Machine-learning estimates, not calculations

compound & functional & remark & work of separation [J/m²] \\
\hline
P63/mmc Os(0001) on Cmc21 ZrGeTe4(010) & estimated r²SCAN+rVV10 & this method failed a lab check: work of separation & 1.26 \\
Os(0001) on Ru-ended RuSi(111) (caesium chloride structure) & estimated r²SCAN+rVV10 & this method has passed no lab check, and failed one on pairs that react & 4.3 \\
film of NiMnSb(110) [F$\bar{4}$3m] on PtGe$_{2}$(110) [Pnnm] & estimated r²SCAN+rVV10 & - & 1.96 \\
RuAl(110) in contact with Sr-terminated SrVO$_{3}$(001) (cubic perovskite structure) & estimated r²SCAN+rVV10 & this method has passed no lab check, and failed one on pairs that react & 1.05 \\